# Predictions of a model fitted to DFT for real and hypothetical materials

## AlBiBa₂O₆ [R3̄m]
ML-HSE06, on the structure from r2SCAN results
ion-clamped dielectric constant from the HSE06 hybrid functional: 4.12

## VCuRb₂Se₄ [Fddd], neutral Va_{Cu}, in the copper-rich limit
ML-r²SCAN results
formation energy: 1.52 eV

## In₂MgSe₂S₂ [R3̄m], evaluated at temperature T = 300 K
ML-r2SCAN+rVV10 results
isotope-pure lattice thermal conductivity (LTC): 7.6 W/(m K)

## HgK₂CsCl₅ [P4mm]
ML-r2SCAN+rVV10 results
formation energy: -1.82 eV per atom